{"compound": "Ba2Pt6AlSn", "space_group": "C2/m", "method": "ML-r2SCAN meta-GGA", "R(450 nm) [%]": 53.0}
{"compound": "Pr6Ge2Te3Se", "space_group": "P3", "method": "ML-r2SCAN+rVV10", "R(450 nm) [%]": 30.9}
{"compound": "Sc2Zn5V2", "space_group": "P-1", "method": "ML-r2SCAN meta-GGA", "R(450 nm) [%]": 53.2}
{"compound": "Mg3Ge4P2", "space_group": "C2/m", "method": "ML-r2SCAN meta-GGA", "R(450 nm) [%]": 42.8}
{"compound": "Sc6NiZn5", "space_group": "Immm", "method": "ML-r2SCAN meta-GGA", "R(450 nm) [%]": 44.0}
{"compound": "Sc5VZn4Pt2Au2", "space_group": "P-6m2", "method": "ML-r2SCAN meta-GGA", "R(450 nm) [%]": 51.2}
{"compound": "RuAl14", "space_group": "P42/mnm", "method": "ML-r2SCAN meta-GGA", "R(450 nm) [%]": 79.1}
{"compound": "Ca4AgAu5", "space_group": "P4/mmm", "method": "ML-r2SCAN meta-GGA", "R(450 nm) [%]": 54.9}
{"compound": "Y4Mg2Cu10Si7Rh2", "space_group": "Cmm2", "method": "ML-r2SCAN meta-GGA", "R(450 nm) [%]": 46.1}
{"compound": "Hf2MoAl", "space_group": "P4/mmm", "method": "ML-r2SCAN meta-GGA", "R(450 nm) [%]": 52.6}
{"compound": "Ga16Co3Ni2Au", "space_group": "Pnnn", "method": "ML-r2SCAN meta-GGA", "R(450 nm) [%]": 58.7}
{"compound": "NiGe6Ir12Pt12Au", "space_group": "P4/mmm", "method": "ML-r2SCAN meta-GGA", "R(450 nm) [%]": 58.8}
{"compound": "Ba3Ga2Ge3", "space_group": "Cmcm", "method": "ML-r2SCAN meta-GGA", "R(450 nm) [%]": 49.0}
{"compound": "ScTi5Ga6", "space_group": "Immm", "method": "ML-r2SCAN meta-GGA", "R(450 nm) [%]": 46.6}
{"compound": "Ta3V2B12", "space_group": "P6/mmm", "method": "ML-r2SCAN meta-GGA", "R(450 nm) [%]": 50.7}
{"compound": "PdGaIn", "space_group": "Ima2", "method": "ML-r2SCAN meta-GGA", "R(450 nm) [%]": 63.2}
{"compound": "NaPd2Ag", "space_group": "I4/mmm", "method": "ML-r2SCAN meta-GGA", "R(450 nm) [%]": 49.0}
{"compound": "Ca3Hf2ZrAs6", "space_group": "C2/m", "method": "ML-r2SCAN meta-GGA", "R(450 nm) [%]": 30.3}
{"compound": "Ba3Zn3As8P2", "space_group": "Pmmm", "method": "ML-r2SCAN+rVV10", "R(450 nm) [%]": 37.0}
{"compound": "Nb8Ga14Fe21Au3", "space_group": "C2/m", "method": "ML-r2SCAN meta-GGA", "R(450 nm) [%]": 51.6}
{"compound": "V8Mn", "space_group": "I4/mmm", "method": "ML-r2SCAN meta-GGA", "R(450 nm) [%]": 54.9}
{"compound": "Mg5Sc4Ga5Ir3", "space_group": "P1", "method": "ML-r2SCAN meta-GGA", "R(450 nm) [%]": 50.6}
{"compound": "LaPdSi", "space_group": "P-62m", "method": "ML-r2SCAN meta-GGA", "R(450 nm) [%]": 47.4}
{"compound": "B3AuBi", "space_group": "Cmc2_1", "method": "ML-r2SCAN meta-GGA", "R(450 nm) [%]": 46.4}